Surrogate-model predictions

According to ML-r2SCAN, the +2 state of S atom at an interstitial site in cuprite Cu2O has a migration barrier of 0.78 eV.
According to ML-estimated HSE06, a Si atom occupying an Al site beside As on the N site in wurtzite AlN has a complex binding energy, As_N(+2) + Si_Al(+1) → As_N–Si_Al(+3) of -0.85 eV.
At the ML-estimated HSE06 level, C on Te's site next to interstitial Cr in zinc-blende CdTe in F-43m shows a fixed-charge binding energy for C_Te(-2) + Cr_i(+2) → C_Te–Cr_i(0) of 1.76 eV.
At the ML-HSE06 level, the Ag_La-Al_La pair in hexagonal La2O3 shows a binding energy (positive if they attract) (Ag_La(-2) + Al_La(0) → Ag_La–Al_La(-2)) of 0.27 eV.
At the ML-estimated HSE06 level, a nearest-neighbor pair of Be at an In site and Al at an In site in bixbyite In2O3 shows a neutral binding energy of 0.15 eV.
According to surrogate HSE06, a nearest-neighbor pair of an extra, interstitial cobalt atom and phosphorus in place of one oxygen atom in bixbyite Sc2O3 (remark: shallow levels aren't counted) has a charge transition level (+3/+2) below the conduction band minimum of 3.59 eV.
At the ML-estimated r2SCAN level, Pt on the Si site paired with a Si vacancy in C54 TiSi2 shows a migration barrier of 1.36 eV.
According to surrogate r2SCAN, Co on the Si site paired with a Si vacancy, q = +1 in 3C-SiC has a long-range migration barrier of 5.55 eV.
At the surrogate HSE06 level, interstitially diffusing C in the 0 charge state in ZrO2 (tetragonal) shows an activation energy for migration of 1.76 eV.
At the ML-predicted HSE06 level, C on N's site next to interstitial O in wurtzite GaN shows a binding energy of the neutral pair of 1.3 eV.
According to surrogate HSE06, a complex of La on the Al site and interstitial C in θ-Al2O3 has a binding energy with pair and constituents neutral of 0.37 eV.
At the ML-HSE06 level, a complex of the Al_Zn substitutional defect and Sn on the Zn sublattice at nearest-neighbour separation in zinc-blende ZnS shows an energy released by the reaction Al_Zn(+1) + Sn_Zn(0) → Al_Zn–Sn_Zn(+1) of 0.24 eV.
At the estimated HSE06 level, a nearest-neighbor pair of an Y_Ga substitution and S on the O site in β-Ga2O3 shows a binding energy for E_F pinned at mid-gap of -0.36 eV.
According to ML-estimated HSE06, an interstitial Li atom with Ti at a site normally held by Ga as its nearest neighbour in zinc-blende GaAs (remark: shallow levels aren't counted) has a ε(+2/+1) referenced to the valence band edge of 0.34 eV.
At the ML-predicted HSE06 level, As on Si's site next to interstitial Cr in silicon shows a binding energy of the complex formed via As_Si(+1) + Cr_i(+1) → As_Si–Cr_i(+2) of -0.41 eV.
According to estimated r2SCAN, interstitial S atoms with charge +2 in YOF (rhombohedral) has a migration barrier of 1.49 eV.
At the ML-HSE06 level, Ba(Zn) diffusing via V(Zn), q = -2 in ZnO (wurtzite) shows a migration barrier of 1.64 eV.
At the estimated r2SCAN level, the Co interstitial with charge 0 in BN in F-43m (zinc-blende) shows an activation energy for migration of 0.74 eV.
According to ML-HSE06, C on Si's site next to Se on O's site in α-quartz SiO2 (remark: shallow levels aren't counted) has a ε(+2/+1) measured down from the conduction band edge of 6.47 eV.
At the estimated HSE06 level, Cu on Hf's site next to a vacancy of O in HfO2 in Pca21 shows a binding energy of the pair in charge state -5 of 0.4 eV.
At the estimated HSE06 level, a complex of Al in place of one Zr atom and substitutional Ge on the Zr sublattice in Hf0.5Zr0.5O2 in hafnia's polar orthorhombic form, with Hf and Zr in alternate (001) planes (remark: shallow levels aren't counted) shows a transition level below conduction band (-1/-3) of 1.3 eV.
According to ML-estimated HSE06, a nearest-neighbor pair of scandium replacing a molybdenum atom and a P_Mo substitution in 2H-MoS2 in P63/mmc has a binding energy (positive if they attract) (Fermi level at the conduction band's bottom) of -0.41 eV.
At the ML-HSE06 level, a Cl atom occupying an O site next to an O vacancy in sinoite (Si2N2O) (remark: shallow levels aren't counted) shows a thermodynamic charge transition level (+3/+1) from the valence band of 0.77 eV.
According to estimated HSE06, the V_F defect adjacent to the Br_F substitutional defect in fluorite CaF2 (remark: shallow levels aren't counted) has a E_C − ε(0/-1) of 0.97 eV.